Values estimated by a neural network for known or invented materials

formula & theory & remark & formation energy per atom [eV/atom] \\
\hline
non-crystalline SiMgO$_{x}$ (Si:Mg = 87:13) & ML-r2SCAN & a learned potential made the glass & -2.91 \\
non-crystalline Ge–Sb–Se–S (39 at.% Ge, 8 at.% Sb, 27 at.% Se and 26 at.% S) & ML-r2SCAN+D3 & a learned potential made the glass & -0.15 \\